Estimated by a model fitted to DFT

B2 TbMg(100)/rock-salt InTe(100) by estimated r2SCAN+rVV10 => work of separation W_sep 2.26 J/m^2
orthorhombic Ag2BaSnSe4(010)/tetragonal K2PdCl4(100) by estimated r2SCAN+rVV10 => work of separation W_sep 0.2 J/m^2
C2/m Ca3V2O8(11-2) on Pna21 CdP2(100) by estimated r2SCAN+rVV10 => work of separation W_sep 0.65 J/m^2
tetragonal TaTe4(100)/tetragonal Ba3In2O6(001) by estimated r2SCAN+rVV10 (remark: this method failed a lab check: work of separation) => work of separation W_sep 0.34 J/m^2
P63/mmc SrCuAs(11-20) on P4/nmm LaOF(101) by estimated r2SCAN+rVV10 => work of separation W_sep 0.88 J/m^2
D03 LaMg3(100)/cubic LuS(100) by estimated r2SCAN+rVV10 => work of separation W_sep 1.36 J/m^2
cubic YPd3(100)/trigonal Nd2O2Se(01-11) by estimated r2SCAN+rVV10 (remark: this method failed a lab check: work of separation) => work of separation W_sep 1.45 J/m^2
fcc Pd(111)/tetragonal Ti5Se4(100) by estimated r2SCAN+rVV10 => work of separation W_sep 2.3 J/m^2
rhombohedral RbSmSe2(0001)/monoclinic As2S3(010) by estimated r2SCAN+rVV10 => work of separation W_sep 0.32 J/m^2
cubic GaSb(110)/orthorhombic BeSiN2(100) by estimated r2SCAN+rVV10 => work of separation W_sep 1.33 J/m^2
B20 PdGa(110)/trirutile Bi2MgO6(110) by estimated r2SCAN+rVV10 (remark: this method failed a lab check: work of separation) => work of separation W_sep 4.28 J/m^2
rhombohedral Ba3As2O8(01-12)/perovskite LaRhO3(001) by estimated r2SCAN+rVV10 => work of separation W_sep 1.4 J/m^2
hexagonal TaB2(0001)/hexagonal Ho(10-10) by estimated r2SCAN+rVV10 => work of separation W_sep 4.46 J/m^2
orthorhombic HfSi2(021)/cubic LaMg(110) by estimated r2SCAN+rVV10 => work of separation W_sep 2.48 J/m^2
cubic TlBr(110)/monoclinic LaNbO4(110) by estimated r2SCAN+rVV10 => work of separation W_sep 0.67 J/m^2
F-43m BP(111)B on Fm-3m Rb2S(111) by estimated r2SCAN+rVV10 => work of separation W_sep 0.56 J/m^2